# Machine-learning estimates for materials that may not exist (not simulated directly)

Task: estimate the ML-r2SCAN+rVV10 with HSE06 band edges result for a film of ScN(100) on CdZnTe2(100) [zincblende (110)], coincidence cell 2.
Answer: valence offset (film less substrate) 0.0 eV